ML estimates for known or invented materials (not first-principles results).

We ran ML-r2SCAN+rVV10 on Zn(0001) on B-ended TiB2(0001) (aluminium diboride structure) (remark: this method failed a lab check) and found that its work of separation is 2.42 J/m². When the anatase-structured TiO₂(001)–Pt(001) interface is calculated with ML-r2SCAN+rVV10 (remark: this method failed a lab check), the work of separation is 1.38 J/m². When the MoB₂(101̄4)–Bi(0001) interface is calculated with ML-r2SCAN+rVV10 (remark: this method failed a lab check), the work of separation is 1.16 J/m². We ran ML-r2SCAN+rVV10 on the CaF₂(110)–Mg(0001) interface (remark: this method failed a lab check) and found that its work of separation is 0.44 J/m².